amorphous Zn82Sn18 oxide was studied in ML-r2SCAN+rVV10 (remark: a learned potential made the glass), where its energy of formation from the elements equals -1.60 eV per atom. Within ML-r2SCAN+rVV10, ZrO2-La2O3 glass (molar ratio 96.9:3.1) (remark: a learned potential made the glass) is found to have an energy of formation from the elements of -3.68 eV per atom. amorphous Co75W16B9 was studied in ML-r2SCAN (remark: a learned potential made the glass), where its energy of formation from the elements equals 0.18 eV per atom. Ta2O5-Al2O3-MgO-TiO2 glass (molar ratio 35.2:24.8:35.2:4.8) was studied in ML-r2SCAN+rVV10 (remark: a learned potential made the glass), where its energy of formation from the elements equals -3.09 eV per atom.